Values estimated by a neural network for possibly hypothetical materials (not calculations)

ML-r2SCAN+rVV10 run on I-42m Cu2CdSnS4(001) on Cmc21 HfGeTe4(010) (remark: this method failed a lab check) finished: interfacial work of separation = 0.3 J m-2
ML-r2SCAN+D4 run on Br₂SSb₂ [R3̄m, rhombohedral] finished: G = 10 GPa
ML-DFT-PBEsol run on Nd2SiS [P63/mcm] finished: compression modulus = 75 GPa
ML-DFT (r2SCAN) run on non-crystalline cobalt-tantalum-phosphorus (57 at.% Co, 13 at.% Ta and 30 at.% P) (remark: a learned potential made the glass; the modulus is about 15% above a fully relaxed glass's) finished: E = 184 GPa
ML-DFT (r2SCAN) run on ScB12 [Fm-3m], neutral B vacancy, B-rich finished: defect formation enthalpy ΔH_f = 3.2 eV
ML-r2SCAN+rVV10 with HSE06 band edges run on orthorhombic GeTe (001) covered by hexagonal Co (0001) (remark: this method failed a lab check) finished: n-type SBH = 0.4 eV
an ML model of a dielectric-dependent hybrid + SOC run on junction between LaGaO₃ and CaZr₀.₇₅Ti₀.₂₅O₃, strained to Ba₀.₅Sr₀.₅Sn₀.₅Ge₀.₅O₃ (001) (remark: this method failed a lab check) finished: conduction band offset E_c(CaZr₀.₇₅Ti₀.₂₅O₃) − E_c(LaGaO₃) = -0.8 eV
ML-r2SCAN+rVV10 run on amorphous Hf40Si31Al29 oxynitride with 22% N (remark: a learned potential made the glass) finished: E = 141 GPa
ML-r2SCAN with HSE06's shift run on Al-Ti-Ta-O glass (cation ratio Al:Ti:Ta = 56:38:6) (remark: a learned potential made the glass; this method failed a lab check) finished: estimated Tauc gap = 4.3 eV
ML-r2SCAN+rVV10 run on rubidium hexafluorohafnate [Fm3̄m, cubic] finished: estimated band gap = 7.7 eV
ML-DFT (r2SCAN) run on C14H12N2O5S [P21], (30-2) surface, from the bulk band edges finished: E_vac − E_VBM = 5.9 eV
ML-hybrid DFT (HSE06) run on AgF₆Fr₂Pb [P1, triclinic] finished: estimated band gap = 1.7 eV
ML-r2SCAN+rVV10 with HSE06 band edges run on P63/mmc Ta4AlC3(0001) on Fm-3m MgO(100), fit 2 (remark: this method failed a lab check) finished: n-type SBH = 2.9 eV
ML-DFT (r2SCAN) run on CuLaO₈W₂ [P1̄, triclinic], (100)-oriented surface, from the bulk band edges finished: E_vac − E_VBM = 5.0 eV
ML-DFT (r2SCAN) run on MnNiO₆Sc₂ [P2₁/c, monoclinic], (102̄)-oriented surface finished: E_surf = 1.7 J m-2
ML-DFT (r2SCAN) run on O₆SnTa₂ [C222, orthorhombic] finished: G = 64 GPa
ML-r2SCAN+U+rVV10 run on AsCl₆MnRb [P312, trigonal] finished: effective mass of electrons = 2.2 m0
ML-DFT (r2SCAN) run on TcRh on amorphous HfO2 (remark: a learned potential made the glass) finished: work of separation with slabs frozen at the interface geometry = 2.1 J m-2
ML-DFT (r2SCAN) run on Cr₂InMg₃ [P4/mmm, tetragonal] finished: free-carrier plasma frequency = 4.2 eV
ML-DFT (r2SCAN) run on CdPt on amorphous SiO2 (remark: a learned potential made the glass; this method failed a lab check) finished: EWF = 4.0 eV
ML-r2SCAN+rVV10 with HSE06 band edges run on Al (001)/PbWO₄ (001) finished: n-type SBH = 0.9 eV
ML-DFT (r2SCAN) run on amorphous Si96Ti4 oxide (remark: a learned potential made the glass) finished: formation energy E_f = -2.9 eV/atom
ML-r2SCAN and r2SCAN+rVV10 run on NpH3CPO5 [P-1] finished: high-frequency dielectric constant = 3.2
ML-r2SCAN, quasi-harmonic to first order run on BCaKO₃ [C2/m, monoclinic] finished: mean linear thermal expansion coefficient at room temperature from r2SCAN = 17 ppm/K
ML-DFT (r2SCAN) run on GaPrPt [Pnma, orthorhombic], (101)-oriented surface finished: E_vac − E_F = 2.8 eV
ML-r2SCAN+U+rVV10 run on Br₄FeFrNa [P2₁/m, monoclinic] finished: effective mass of holes = 10 m0
ML-DFT (r2SCAN) run on crystalline Zr₃Mg in contact with HfSiO₄ (remark: a learned potential made the glass) finished: work of separation with slabs frozen at the interface geometry = 2.7 J m-2
ML-DFT (r2SCAN) run on La2MoO6 [C2/c], at 300 K finished: lattice thermal conductivity κ_l in the absence of isotopic disorder = 2.4 W/m·K
ML-r2SCAN+rVV10 with HSE06 band edges run on P4/mmm FePt(001) on F-43m ZnS(110) (remark: this method failed a lab check) finished: n-type SBH = 1.2 eV
ML-DFT (r2SCAN) run on Ga₃Zr in contact with ZrO₂, with 7 interfacial O atoms per nm² (remark: a learned potential made the glass; this method failed a lab check) finished: EWF = 4.1 eV
ML-hybrid DFT (HSE06) run on YScO3 [Ibca], N on O's site (remark: further charges may be stable) finished: (0/-) thermodynamic transition level above the valence band edge = 2.3 eV
ML-DFT (r2SCAN) run on Ba2ScTaO6 [Fm-3m], neutral O vacancy, O-rich finished: defect formation enthalpy ΔH_f = 7.0 eV